Estimates, from a fitted model

Columns: ML-estimated band gap [eV]; ML-estimated bulk modulus K [GPa]; ML-estimated Debye temperature [K]
Ba$_{0.4}$Mg$_{0.6}$LiB$_3$S$_6$ [Cc]: 3.33, 25.6, 284
Zr2CdSe5: 1.19, 60, 213
LiNdS2: 2.97, 51, 313
SrLiBSe$_3$: 2.87, 32.1, 221
Mo2CI8: 1.09, 14.2, 118
Cu$_{0.65}$In$_{0.1537}$Ga$_{0.4612}$Ge$_{0.375}$S$_2$: 2.21, 59, 308
PbBr$_{1.4}$Cl$_{0.6}$O$_6$ [P2$_1$]: 4.43, 24.8, 186
Ag$_3$NbS$_{3.69}$Se$_{0.31}$ [P-43m]: 2.34, 27.3, 183